Q: What does ML-r2SCAN give for PbGeTeO6 (P312, No. 149)?
A: The mean lattice thermal conductivity with one isotope of each element at 300 K by the Boltzmann equation in r2SCAN is 5.3 W/(m K).

Task: estimate the ML-r2SCAN result for a-Si0.59Sc0.15Al0.13Mg0.13O1.19N0.36 (remark: a learned potential made the glass).
Answer: formation energy -2.58 eV/atom

Q: What does ML-r2SCAN give for an Y3Ni/amorphous ZrO2 gate stack (remark: a learned potential made the glass; this method failed a lab check)?
A: The effective work function is 3.58 eV.

Task: estimate the ML-r2SCAN+rVV10 with HSE06 band edges result for a substitutional La impurity at the Ba site in BaZrS3 (Pnma, No. 62) (remark: further charges may be stable).
Answer: transition level above valence band (+1/0) 1.84 eV

Q: What does ML-r2SCAN give for CBe2 (I4/mmm)?
A: The energy of formation is -0.08 eV per atom.

Task: estimate the ML-HSE06 result for ScTa2CoCu8O13 (Pmma).
Answer: predicted band gap 2.36 eV

Task: estimate the ML-r2SCANh result for K2Hf(BO3)2 (R-3m, No. 166).
Answer: energy of formation -2.89 eV per atom

Task: estimate the ML-r2SCAN result for the Na–Y antisite pair in NaYO2 (R-3m, No. 166) (charge: 0).
Answer: energy to exchange two nearby atoms 1.24 eV

Q: What does ML-HSE06 give for AsTeO4 (Cc)?
A: The electronic permittivity is 4.04.

Task: estimate the ML-r2SCAN+rVV10 result for C6H6Au2N4Ge (R3m).
Answer: predicted band gap 2.59 eV

Task: estimate the ML-HSE06 result for the Sr5As3H (11-20) surface (P6_3/mcm, No. 193) (from the bulk band edges).
Answer: ionization potential 3.35 eV

Q: What does ML-r2SCAN give for the Ca5O2(AsO4)2 (001) surface (P42_12, No. 90)?
A: The ionization potential is 4.44 eV.